Machine-learning estimates, not calculations

{"compound": "wurtzite GaN", "system": "interstitial O atom as a nearest neighbour of Fe on the Ga sublattice", "method": "surrogate HSE06", "neutral binding energy [eV]": 0.21}
{"compound": "HfO2", "space_group": "Pca21", "system": "one Co atom in an interstitial position next to W substituting for Hf", "method": "estimated HSE06", "stabilization energy of the pair in W_Hf(-2) + Co_i(-1) → W_Hf–Co_i(-3) [eV]": 1.29}
{"compound": "3C-SiC", "system": "Be atom occupying a Si site paired with a S atom occupying a C site", "method": "ML-estimated HSE06", "binding energy with pair and constituents neutral [eV]": 5.94}
{"compound": "θ-Al2O3", "system": "C at an O site paired with a W atom occupying an Al site", "method": "ML-predicted HSE06", "complex binding energy with E_F at mid-gap [eV]": 2.23}
{"compound": "β-Ga2O3", "system": "W_Ga-Cl_i pair", "method": "ML-HSE06", "association energy for W_Ga(+2) + Cl_i(+1) → W_Ga–Cl_i(+3) [eV]": -0.51}
{"compound": "wurtzite AlN", "system": "nearest-neighbor pair of interstitial lithium and titanium replacing an aluminum atom", "method": "ML-predicted HSE06", "charge-neutral pair binding energy [eV]": 1.83}
{"compound": "alpha-quartz SiO2", "system": "Fe_Si-H_i complex", "method": "ML-predicted HSE06", "binding energy (positive if they attract) (Fermi level at mid-gap) [eV]": 1.74}